# ML estimates for materials that may not exist (not simulated directly)

ML-r²SCAN run on HfY on top of Al2O3, with 2 interfacial O atoms per nm² (remark: a learned potential made the glass) finished: W_sep (unrelaxed) = 3.7 J/m²
ML-HSE run on glassy (La2O3)0.22(SiO2)0.415(SrO)0.366 (remark: a learned potential made the glass) finished: predicted E_gap (incl. tail states) = 5.2 eV